Estimated by a model fitted to DFT

estimated HSE06 hybrid DFT gives a F_As-Si_B pair in cubic boron arsenide (F-43m, #216) a pair binding energy for F_As^-2 + Si_B^+1 → (F_As-Si_B)^-1 (isolated defects minus complex) of 2.44 eV.

ML-estimated HSE06 hybrid DFT predicts that Hf on Sn's site next to Li on Sn's site in α-SnO (P4/nmm) has a pair binding energy for Fermi energy at mid-gap (isolated defects minus complex) of 0.04 eV.

estimated r2SCAN meta-GGA predicts that B migration by the interstitial mechanism in HfO2 (P21/c) (monoclinic, charge +1) has a migration barrier of 1.32 eV.

surrogate HSE06 hybrid DFT gives a Be_Al-Mn_i pair in theta-aluminum oxide a pair binding energy for Be_Al^-1 + Mn_i^0 → (Be_Al-Mn_i)^-1 (isolated defects minus complex) of 0.43 eV.

surrogate r2SCAN meta-GGA gives vacancy-mediated palladium diffusion on the niobium sublattice in bcc niobium metal a migration barrier of 1.25 eV.

estimated HSE06 hybrid DFT gives a W_Hf-V_Hf pair in ordered Hf0.5Zr0.5O2 (Pc, #7) (long-range-ordered alloy) (remark: shallow levels aren't counted) a charge-state transition level (-8/-7) referenced to the VBM of 5.53 eV.

ML-estimated HSE06 hybrid DFT predicts that a Sb_Si-Li_i pair in c-silicon has a pair binding energy for Sb_Si^+1 + Li_i^+1 → (Sb_Si-Li_i)^+2 (isolated defects minus complex) of -0.4 eV.

ML-predicted HSE06 hybrid DFT gives a Be_Mo-F_S pair in molybdenite (molybdenum disulphide) (P6_3/mmc, #194) a pair binding energy for Fermi energy at the conduction band edge (isolated defects minus complex) of 1.27 eV.